Machine-learned estimates follow: all values approximate what the named method would give, and none is a calculation or measurement. Some random noise has been added.

The predicted relaxed interfacial work of separation for the Co(0001)/Al-ended Ti₂AlN(0001) boundary decorated with an amount of S equivalent to 1/4 ML (remark: this method has passed no lab check, and failed one on pairs that react), using ML-r2SCAN+rVV10, is 2.3 J/m2.
Using ML-r2SCAN+rVV10, we find that the relaxed work of adhesion for a layer of Ti(0001) on a substrate of TiB(210) with Al impurities at 1.3e15 cm⁻² sandwiched between them (remark: this method has passed no lab check, and failed one on pairs that react) is 3.9 J/m2.
With ML-r²SCAN, the relaxed adhesion energy (work per area to split the interface, minimized over which surface keeps the impurity) for Na(110) in contact with Ti-ended Ti₅Si₃(101̄1) across an interface containing F at an areal density of 4.9 nm^-2 (remark: not checked against measurements) is about 1.1 J/m2.
What does ML-r²SCAN give for the relaxed film-substrate work of separation of Au(001)/Ni₂B(112) with Zr at 0.20 monolayer coverage between film and substrate (remark: not checked against measurements)? 2.5 J/m2.
Using ML-r²SCAN, we find that the work of separation (relaxed, with the impurity staying on whichever surface gives the lower energy) for Ta₂C(011̄1) covered first with 4.1 N atoms per square nanometre and then with Sb(0001) (remark: not checked against measurements) is 0.1 J/m2.
As for K(110) in contact with Hf-ended HfB₂(0001) across an interface containing N at 11.8 atoms per nm² (remark: this method has passed no lab check, and failed one on pairs that react), the relaxed work of separation with ML-r2SCAN+rVV10 comes out at about 0.8 J/m2.
At the ML-r2SCAN+rVV10 level, the relaxed separation work (lower of the values for leaving the impurity on the film or on the substrate) for Ag(001) on rock salt-type TaN(110) with 3.7e14 atoms/cm² of O where the two meet (remark: this method has passed no lab check, and failed one on pairs that react) is 1.3 J/m2.
The entry for an overlayer of Mo(110) on LaScO₃(010) with 3.1 atoms/nm² of C at the buried interface (remark: this method failed a lab check: a work of adhesion's change between two substrates) records the ML-r2SCAN+rVV10 work of adhesion (energy per area to part the interface into relaxed surfaces, leaving the impurity where the energy is lower) as 1.7 J/m2.
